At the ML-HSE06 level, BaLaNb2O3N3 (No. 1) (remark: without LO-TO splitting) shows a top zone-centre optical mode of 952 cm^-1. According to ML-r²SCAN, a PdSr gate electrode on a-HfO2, interfacial oxygen 7 nm⁻² (remark: a learned potential made the glass) has an unrelaxed W_ad of 3.0 J/m². At the ML-r2SCAN with hybrid band edges level, the a-Si0.8Sc0.2O1.9/MoSe2 monolayer interface (remark: a learned potential made the glass; this method failed a lab check) shows a conduction band offset (CBO, Si0.8Sc0.2O1.9 relative to MoSe2) of 2.5 eV. According to ML-r2SCAN with HSE06 band edges, a film of Zr2Cu on AlGaN2 (10-10) (remark: this method failed a lab check) has a Schottky barrier to the conduction band of 1.5 eV.